Learned estimates of DFT results for real and hypothetical materials (not first-principles results).

1. intermetallic Mg2Bi3Al3 (Amm2): ML-r2SCAN plasmonic quality factor −ε_1/ε_2 at 633 nm 0.13
2. Ca2CuZn3Al4 (P-4m2): ML-r2SCAN plasmonic quality factor −ε_1/ε_2 at 633 nm 0.18
3. TaTi4Nb2VIrRu (Amm2): ML-r2SCAN plasmonic quality factor −ε_1/ε_2 at 633 nm 0.08
4. Nd2Pd3AgSi4 (P-4m2): ML-r2SCAN plasmonic quality factor −ε_1/ε_2 at 633 nm 0.16
5. sodium gold phosphide NaAuP (P6_3/mmc): ML-r2SCAN plasmonic quality factor −ε_1/ε_2 at 633 nm 0.24
6. intermetallic Zn2Ga5 (C2/m): ML-r2SCAN plasmonic quality factor −ε_1/ε_2 at 633 nm 1.67
7. strontium copper zinc silicide SrCuZnSi2 (I-4m2): ML-r2SCAN plasmonic quality factor −ε_1/ε_2 at 633 nm 0.01
8. Cu3Bi2Sb2 (C2/m): ML-r2SCAN+rVV10 plasmonic quality factor −ε_1/ε_2 at 633 nm 0.38
9. intermetallic BaPd4In6 (P-6m2): ML-r2SCAN plasmonic quality factor −ε_1/ε_2 at 633 nm 1.03
10. calcium bismuth arsenide Ca8Bi5As (I-4): ML-r2SCAN plasmonic quality factor −ε_1/ε_2 at 633 nm 0.00
11. intermetallic SrMg6ScAg6 (P4/mmm): ML-r2SCAN plasmonic quality factor −ε_1/ε_2 at 633 nm 1.16
12. intermetallic NiRe2Ir (P4mm): ML-r2SCAN plasmonic quality factor −ε_1/ε_2 at 633 nm 0.10